Neural-network predictions (not simulated directly):

ML-r2SCAN+rVV10 gives amorphous Ti54Na35Hf11 oxide (remark: a learned potential made the glass) a material density of 4.20 g/cm^3.

ML-r2SCAN+rVV10 predicts that amorphous Y38Al29Nb27Si6 oxide (remark: a learned potential made the glass) has a material density of 4.51 g/cm^3.

ML-r2SCAN+rVV10 predicts that amorphous Bi80La15Nb5 oxide (remark: a learned potential made the glass) has a material density of 7.80 g/cm^3.

ML-r2SCAN+rVV10 predicts that amorphous Ba13Si43Te44 (remark: a learned potential made the glass) has a material density of 4.26 g/cm^3.